Predictions of a model fitted to DFT for possibly hypothetical materials:

the lithium yttrium iron sulfide Li2Y2FeS5 (Cm) was studied in ML-HSE06+D3, where its predicted band gap equals 2.17 eV. Within ML-HSE, In3AsS3 (R3m) is found to have a predicted band gap of 1.35 eV. Tl2Ti3O8 (C2/c) was studied in ML-HSE, where its predicted band gap equals 2.55 eV. YPO4 (P21/m) was studied in ML-DD-r2SCANH with spin-orbit coupling, where its predicted band gap equals 9.51 eV. LaCeCd2Sb2O2 (P4mm) was studied in ML-HSE, where its predicted band gap equals 1.29 eV. Within ML-HSE, MoPd4Al intermetallic (P-6) is found to have a predicted band gap of 0.00 eV. CrNaAs2O7 (C2) was studied in ML-HSE, where its predicted band gap equals 4.62 eV. Within ML-HSE, the neodymium manganese oxide Nd2Mn2O7 (Fd-3m) (remark: 4f levels left out) is found to have a predicted band gap of 2.34 eV. Within ML-HSE, KNa2RhH6 (P-3m1) is found to have a predicted band gap of 4.24 eV. the yttrium lanthanum selenide YLaSe (P4/nmm) was studied in ML-HSE, where its predicted band gap equals 0.00 eV. Within ML-HSE, BiScTe3 (P2/m) is found to have a predicted band gap of 1.10 eV. Within ML-HSE, Na2PPuO6 (R3) is found to have a predicted band gap of 2.79 eV. Ru4GeSi3 (R3) was studied in ML-HSE, where its predicted band gap equals 0.68 eV. LaLiTe2 (Pnma) was studied in ML-HSE, where its predicted band gap equals 1.65 eV. Within ML-HSE, Mg3Ga2HfO8 (P-3m1) is found to have a predicted band gap of 4.47 eV. ordered Fr3As2I2.25Br6.75 (C2) was studied in ML-HSE, where its predicted band gap equals 2.42 eV.